# A fitted model's guesses for real and hypothetical materials (not calculations)

With ML-r2SCAN+rVV10, we obtain for the (10-17) surface of Mg2MnCr3S8 (R-3m) a work function of 5.30 eV.
Calculations on the (100) surface of MgAl2S4 (I-43d) with ML-r2SCAN+rVV10 yield an ionization potential of 6.51 eV.
With ML-DFT (r2SCAN), we obtain for Mg2SiS4 (P4/mbm) (remark: without LO-TO splitting) a highest zone-center phonon frequency of 568 cm⁻¹.
With ML-r2SCAN with HSE06's shift, we obtain for amorphous Si57Al34Ca9 oxide (remark: a learned potential made the glass; this method failed a lab check) an estimated Tauc gap of 6.64 eV.
Calculations on Sr3ScAlNi2Ge5 (P-3m1) with ML-DFT (r2SCAN) (remark: without LO-TO splitting) yield a highest zone-center phonon frequency of 317 cm⁻¹.
With ML-r2SCAN+rVV10 with HSE06 band edges, we obtain for a cubic RbCl(100)/tetragonal ThSiO4(100) stack, fit 2 a valence offset (film less substrate) of -0.03 eV.
With ML-r2SCAN+U, we obtain for a neutral molybdenum monovacancy in Ra2CoMoO6 (Fm-3m) (under molybdenum-rich conditions) a formation energy of 11.28 eV.
Calculations on Cu2GeSb2 (P63/mmc) with ML-DFT (r2SCAN) yield an estimated band gap of 0.00 eV.
Calculations on silicon substituting for magnesium in Mg3ZnS4 (P-43m) with ML-hybrid DFT (HSE06) (remark: further charges may be stable) yield a transition level above valence band (+1/0) of 2.75 eV.
Calculations on a film of cubic Ca3PN(110) on hexagonal BeO(0001)A with ML-r2SCAN+rVV10 (remark: this method failed a lab check) yield a work of separation of 1.78 J/m².
With ML-r2SCAN+rVV10 with HSE06 band edges, we obtain for an orthorhombic CoAsS(010)/cubic ScF3(100) stack a valence offset (film less substrate) of 5.02 eV.
Calculations on amorphous Ge57Mg28Pd15 oxide with ML-DFT (r2SCAN) (remark: a learned potential made the glass) yield a static dielectric constant of 9.1.